Surrogate-model predictions

ML-predicted r²SCAN+rVV10 predicts that P42/mnm MoO2(101) on P21/m MoTe2(001) has an ideal work of separation of 0.6 J/m2. ML-predicted r²SCAN+rVV10 gives Mo(110) on Ta3S2(010) an ideal work of separation of 2.1 J/m2. ML-predicted r²SCAN+rVV10 gives Zr2InN(0001) on PbClF(001) (remark: this method failed a lab check: work of separation) an ideal work of separation of 1.6 J/m2. ML-predicted r²SCAN+rVV10 predicts that AlN(11-20) on LiZnN(110) has an ideal work of separation of 1.4 J/m2. ML-predicted r²SCAN+rVV10 predicts that YSb(100) on Cu2CdSiTe4(001) (remark: this method failed a lab check: work of separation) has an ideal work of separation of 1 J/m2. ML-predicted r²SCAN+rVV10 predicts that Sr2Nb5O9(001) on AuSn4(010) has an ideal work of separation of 1 J/m2. ML-predicted r²SCAN+rVV10 predicts that NbIr3(111) on Ta2GaC(0001) has an ideal work of separation of 5.9 J/m2. ML-predicted r²SCAN+rVV10 predicts that α-W(111) on Cs2HgO2(101) (remark: this method failed a lab check: work of separation) has an ideal work of separation of 1.3 J/m2. ML-predicted r²SCAN+rVV10 gives Ir(111) on Er2O2Se(0001) (remark: this method failed a lab check: work of separation) an ideal work of separation of 1.6 J/m2. ML-predicted r²SCAN+rVV10 predicts that ZrB2(11-20) on CaF2(110) (remark: this method failed a lab check: work of separation) has an ideal work of separation of 1.1 J/m2. ML-predicted r²SCAN+rVV10 predicts that SrTl(111) on Al(100) has an ideal work of separation of 1.5 J/m2. ML-predicted r²SCAN+rVV10 gives YCu5(10-10) on Ca2Ge(001) (remark: this method failed a lab check: work of separation) an ideal work of separation of 1.7 J/m2.